Surrogate-model predictions

Within ML-r2SCAN+rVV10, P-3m1 MgCl2(0001) on R-3c GaF3(0001) is found to have a work of separation of 0.15 J/m².
a Pm3̄m MgAu(110)/Fd3̄m Si(111) junction was studied in ML-r2SCAN+rVV10 (remark: this method failed a lab check: work of separation), where its work of separation equals 2.35 J/m².
Pnma CoB(210) on Pm-3m BaMoO3(100) was studied in ML-r2SCAN+rVV10, where its work of separation equals 2.35 J/m².
Rh(001) on Sn-ended CaSnO3(010) (orthorhombic perovskite structure) was studied in ML-r2SCAN+rVV10 (remark: this method failed a lab check: a work of adhesion's change between two substrates), where its work of separation equals 2.44 J/m².
Fm-3m Ni(100) on Im-3m Nb(100) was studied in ML-r2SCAN+rVV10, where its work of separation equals 4.38 J/m².
Within ML-r2SCAN+rVV10, P63/mmc BaAgP(10-12) on P-3m1 Sm2O2S(0001) is found to have a work of separation of 0.7 J/m².
a R3̄m B₆O(011̄2)/Pnma CaTiO₃(010) junction was studied in ML-r2SCAN+rVV10, where its work of separation equals 2.7 J/m².
a Pnma IrSi(101)/Fm3̄m Pb(111) junction was studied in ML-r2SCAN+rVV10, where its work of separation equals 1.75 J/m².
an I4/mcm CoSn₂(100)/Pnma PdSi(101) junction was studied in ML-r2SCAN+rVV10, where its work of separation equals 1.69 J/m².
Within ML-r2SCAN+rVV10, a Pm3̄n Mo₃Ge(100)/Pm3̄m ZrRh₃(100) junction is found to have a work of separation of 5.08 J/m².
the Sn(100)/MnP-type PdSi(011) interface was studied in ML-r2SCAN+rVV10 (remark: this method has passed no lab check, and failed one on pairs that react), where its work of separation equals 1.55 J/m².
a Fm3̄m Pb(100)/I4/mcm W₂B(211) junction was studied in ML-r2SCAN+rVV10, where its work of separation equals 2.14 J/m².